crystal  space group  theory  static εr
NaCuO2  Pnma  ML-r²SCAN and HSE06  7